Machine-learning estimates, not calculations

Task: estimate the ML-hybrid DFT (HSE06) result for a C–W defect pair (CHf–WHf) in m-hafnium(IV) oxide (remark: shallow levels aren't counted).
Answer: transition level above valence band (-2/-3) 4.88 eV

Q: What does estimated hybrid DFT (HSE06) give for a Re–C defect pair (Re(Zn)–C(i)) in zinc-blende ZnTe (remark: shallow levels aren't counted)?
A: The transition level above valence band (+1/0) is 0.86 eV.

Task: estimate the surrogate hybrid DFT (HSE06) result for Se on N's site next to Ti on B's site in h-BN (P63/mmc) (remark: shallow levels aren't counted).
Answer: transition level above valence band (0/-1) 5.44 eV

Q: What does ML-estimated hybrid DFT (HSE06) give for B on Si's site next to Ga on Si's site in Si2N2O (Cmc21) (remark: shallow levels aren't counted)?
A: The transition level above valence band (0/-1) is 1.18 eV.

Task: estimate the ML-predicted hybrid DFT (HSE06) result for a Re–Zn defect pair (ReSi–ZnSi) in low quartz (silicon(IV) oxide) (remark: shallow levels aren't counted).
Answer: transition level above valence band (+2/+1) 1.03 eV

Task: estimate the surrogate hybrid DFT (HSE06) result for a Be–P defect pair (BeSi–PSi) in 3C-carborundum (F-43m, #216) (remark: shallow levels aren't counted).
Answer: transition level above valence band (0/-1) 0.82 eV

Task: estimate the ML-predicted hybrid DFT (HSE06) result for Ca on Zr's site next to Cu on Zr's site in monoclinic ZrO2 (P21/c) (remark: shallow levels aren't counted).
Answer: transition level above valence band (-1/-3) 1.73 eV

Q: What does ML-hybrid DFT (HSE06) give for a vacancy–Li defect pair (V(O)–Li(i)) in monoclinic hafnium zirconate (Pc, #7) (an ordered alloy) (remark: shallow levels aren't counted)?
A: The transition level above valence band (-1/-3) is 5.49 eV.

Q: What does estimated hybrid DFT (HSE06) give for a Si–Sr defect pair (SiO–SrY) in cubic yttrium sesquioxide (remark: shallow levels aren't counted)?
A: The transition level above valence band (+1/0) is 3.27 eV.

Task: estimate the surrogate hybrid DFT (HSE06) result for a Ca–F defect pair (CaMo–FS) in molybdenite (moly disulfide) (P6_3/mmc, #194) (remark: shallow levels aren't counted).
Answer: transition level above valence band (0/-1) 0.26 eV

Task: estimate the ML-predicted hybrid DFT (HSE06) result for a Li–N defect pair (Li(i)–N(i)) in α-germanium (remark: shallow levels aren't counted).
Answer: transition level above valence band (+1/0) 0.08 eV

Task: estimate the ML-predicted hybrid DFT (HSE06) result for a C–F defect pair (CLa–FO) in hexagonal lanthanum sesquioxide (P-3m1, #164) (remark: shallow levels aren't counted).
Answer: transition level above valence band (+4/+3) 0.29 eV

Q: What does ML-predicted hybrid DFT (HSE06) give for P on Al's site next to a vacancy of Al in theta-Al2O3 (C2/m) (remark: shallow levels aren't counted)?
A: The transition level above valence band (+2/+1) is 0.2 eV.

Task: estimate the estimated hybrid DFT (HSE06) result for a Si–Cu defect pair (Si(N)–Cu(i)) in wurtzite gallium mononitride (P6_3mc, #186) (remark: shallow levels aren't counted).
Answer: transition level above valence band (+4/+3) 0.03 eV

Task: estimate the estimated hybrid DFT (HSE06) result for a C–Co defect pair (C(O)–Co(i)) in hexagonal germanium(IV) oxide (remark: shallow levels aren't counted).
Answer: transition level above valence band (+5/+4) 0.16 eV

Task: estimate the ML-hybrid DFT (HSE06) result for a B–Ni defect pair (B(Sn)–Ni(i)) in cassiterite (tin(IV) oxide) (remark: shallow levels aren't counted).
Answer: transition level above valence band (+2/+1) 0.57 eV

Q: What does surrogate hybrid DFT (HSE06) give for a B–Sr defect pair (BIn–SrIn) in zinc-blende indium monophosphide (remark: shallow levels aren't counted)?
A: The transition level above valence band (+1/-1) is 0.15 eV.

Q: What does ML-hybrid DFT (HSE06) give for Be on Si's site next to Fe on Si's site in beta-Si3N4 (P63/m) (remark: shallow levels aren't counted)?
A: The transition level above valence band (-2/-3) is 2.69 eV.